Estimated by a model fitted to DFT

compound & theory & work of interfacial separation [J/m²] \\
\hline
P4$_{2}$/mnm CrO$_{2}$(100)/P-31m Ta$_{2}$N(11-2-1) & ML-estimated r2SCAN+rVV10 & 3.24 \\